Approximate values from a learned model.

* lanthanum in tantalum at 900 K: ML-r2SCAN grain boundary segregation free energy -1.3 eV